Ru$_{3}$Ir/a-HfO$_{2}$
functional: ML-DFT-r2SCAN
remark: a learned potential made the glass
unrelaxed W$_{ad}$: 2.1 J/m^2

crystalline Mo$_{3}$AlN$_{4}$/a-SiO$_{2}$
functional: ML-DFT-r2SCAN
remark: a learned potential made the glass
unrelaxed W$_{ad}$: 1.1 J/m^2

crystalline Ir3Os on amorphous Al2O3
functional: ML-DFT-r2SCAN
remark: a learned potential made the glass
unrelaxed W$_{ad}$: 1.3 J/m^2

largely disordered AlY/a-ZrO$_{2}$
functional: ML-DFT-r2SCAN
remark: a learned potential made the glass
unrelaxed W$_{ad}$: 3.9 J/m^2

VW on amorphous ZrO2 with 7 O/nm² between them
functional: ML-DFT-r2SCAN
remark: a learned potential made the glass
unrelaxed W$_{ad}$: 3.3 J/m^2

crystalline Ru$_{3}$Tc/a-ZrO$_{2}$, with 2 O/nm² at the interface
functional: ML-DFT-r2SCAN
remark: a learned potential made the glass
unrelaxed W$_{ad}$: 2.0 J/m^2

Pt$_{3}$Cd/a-Al$_{2}$O$_{3}$
functional: ML-DFT-r2SCAN
remark: a learned potential made the glass
unrelaxed W$_{ad}$: 1.1 J/m^2

crystalline Os on amorphous ZrO2 with 2 O/nm² between them
functional: ML-DFT-r2SCAN
remark: a learned potential made the glass
unrelaxed W$_{ad}$: 1.9 J/m^2